Machine-learning estimates, not calculations

ML-predicted r²SCAN+rVV10 predicts that P-6m2 WN(0001) on F-43m InP(111)B (remark: this method failed a lab check: work of separation) has a work of separation of 3.78 J/m².

ML-predicted r²SCAN+rVV10 predicts that a hexagonal PtSn(101̄1)/cubic YZn(100) junction has a work of separation of 3.67 J/m².

ML-predicted r²SCAN+rVV10 predicts that a tetragonal InGaP₂(112) [zincblende (110)]/mullite-type Bi₂Al₄O₉(010) junction has a work of separation of 0.53 J/m².

ML-predicted r²SCAN+rVV10 predicts that P-3m1 Ba5Nb4O15(0001) on R-3m MgAl2Se4(0001) has a work of separation of 0.28 J/m².

ML-predicted r²SCAN+rVV10 gives a fcc Au(100)/rhombohedral TlSbTe₂(101̄4) junction (remark: this method failed a lab check: work of separation) a work of separation of 1.27 J/m².

ML-predicted r²SCAN+rVV10 gives a monoclinic HgCdO₂(111̄)/monoclinic ZrS₃(001) junction a work of separation of 0.38 J/m².

ML-predicted r²SCAN+rVV10 predicts that an orthorhombic OsAs₂(010)/α-ThSiO₄(110) junction has a work of separation of 1.34 J/m².

ML-predicted r²SCAN+rVV10 gives a cubic CaSe(100)/monoclinic ZnWO₄(010) junction a work of separation of 0.52 J/m².

ML-predicted r²SCAN+rVV10 gives a trigonal Ti₂O(101̄0)/hexagonal Sr₃GaN₃(0001) junction (remark: this method failed a lab check: work of separation) a work of separation of 3.11 J/m².

ML-predicted r²SCAN+rVV10 predicts that a cubic ScB₁₂(100)/cubic Ge(110) junction (remark: this method failed a lab check: work of separation) has a work of separation of 1.89 J/m².

ML-predicted r²SCAN+rVV10 predicts that a tetragonal Ba₂Nb₅O₉(001)/cubic Mg₃NF₃(100) junction (remark: this method failed a lab check: work of separation) has a work of separation of 2.59 J/m².

ML-predicted r²SCAN+rVV10 gives the Pt(111)/α-cristobalite-type SiO₂(111) interface (remark: this method failed a lab check: a work of adhesion's change between two substrates) a work of separation of 0.67 J/m².

ML-predicted r²SCAN+rVV10 predicts that a cubic InP(111)A/rhombohedral KPrS₂(0001) junction has a work of separation of 0.4 J/m².

ML-predicted r²SCAN+rVV10 predicts that a hexagonal MoN(101̄0)/tetragonal ZrO₂(001) junction (remark: this method failed a lab check: work of separation) has a work of separation of 2.06 J/m².

ML-predicted r²SCAN+rVV10 predicts that Pm-3m FeRh(100) on Pnma TiB(001) has a work of separation of 6.06 J/m².

ML-predicted r²SCAN+rVV10 gives a tetragonal Pt₃Ge(101)/tetragonal VNi₃(112) junction a work of separation of 4.16 J/m².

ML-predicted r²SCAN+rVV10 gives the W(110)/Ti-ended Ti₃SiC₂(0001) interface (remark: this method has passed no lab check, and failed one on pairs that react) a work of separation of 5.16 J/m².

ML-predicted r²SCAN+rVV10 predicts that Fm-3m KCl(100) on I-42m Cu2HgSiTe4(001) has a work of separation of 0.3 J/m².

ML-predicted r²SCAN+rVV10 predicts that a fcc Pb(100)/cubic TaC(100) junction has a work of separation of 1.05 J/m².

ML-predicted r²SCAN+rVV10 predicts that a tetragonal Nb₅Si₃(110)/B2 YAg(110) junction has a work of separation of 2.91 J/m².

ML-predicted r²SCAN+rVV10 predicts that a cubic MgAg(110)/hexagonal VB₂(101̄1) junction has a work of separation of 2.39 J/m².

ML-predicted r²SCAN+rVV10 gives a hexagonal Nb₂GaC(0001)/tetragonal Zr₅Te₄(100) junction a work of separation of 1.96 J/m².

ML-predicted r²SCAN+rVV10 gives the NiAl(110)/YAlO₃(100) interface (remark: this method failed a lab check: a work of adhesion's change between two substrates) a work of separation of 1.41 J/m².

ML-predicted r²SCAN+rVV10 gives a rhombohedral AgInO₂(011̄2)/rhombohedral Y₆WO₁₂(011̄2) junction a work of separation of 1.11 J/m².